Machine-learning estimates, not calculations

ML-estimated r2SCAN+rVV10 run on P63/mmc Ti2AlC(0001) on C2/m Zn2V2O7(111) (remark: this method failed a lab check: work of separation) finished: work of separation = 3.98 J m-2
ML-estimated r2SCAN+rVV10 run on Mg(0001)/ZnTiO₃(0001) stack (remark: this method failed a lab check: a work of adhesion's change between two substrates) finished: work of separation = 1.37 J m-2